A fitted model's guesses for possibly hypothetical materials.

CrMoO5 (P21/c) by ML-r2SCAN+rVV10 → E(lowest non-FM order) − E(FM) -11 meV per magnetic atom
FePt3 (Pm-3m) by ML-DFT (r2SCAN) → F_vib(298 K) -37 meV atom⁻¹
Sm4Y5InSn5 (P-62c) by ML-DFT (r2SCAN) → ρλ along the most favorable axis 32.3 ×10⁻¹⁶ Ω m²
Na2CuP2O7 (P-421m) by ML-r2SCAN and HSE06 → reflectance in the transparent region below the gap 0.0494